Estimates from a network trained on simulations for possibly hypothetical materials

Compound & Space group & Method & Ionization potential (IP) [eV] \\
\hline
K2PdSe3 (100) surface & Cmc2_1, no. 36 & ML-r²SCAN+rVV10 & 4.23 \\